Estimated by a model fitted to DFT

PdTe(10-10) [P63/mmc] on a BiOCl(001) [P4/nmm] substrate; surrogate r2SCAN+rVV10 (remark: this method failed a lab check: work of separation); separation work: 0.2 J/m²
Ni3C(01-12) [R-3c] on a GaPO4(10-12) [P3121] substrate; surrogate r2SCAN+rVV10 (remark: this method failed a lab check: work of separation); separation work: 1.8 J/m²